Within ML-r2SCAN, Cu6IrO8 (Immm, No. 71) is found to have a largest atomic moment of 0.55 μB.
Within ML-r2SCAN, CoNi2Sn2P5 (R-3, No. 148) is found to have a unscreened plasma energy of free electrons of 2.99 eV.
a Zr3GeO8(101)/KrF2(211) junction was studied in ML-r²SCAN+rVV10, where its interface dipole equals -1.47 eV.
Within ML-r²SCAN+U+rVV10 shifted to the HSE06 gap, Ni3Pb2O5(OH)4 (P31m) is found to have an estimated onset above band gap of 0.594 eV.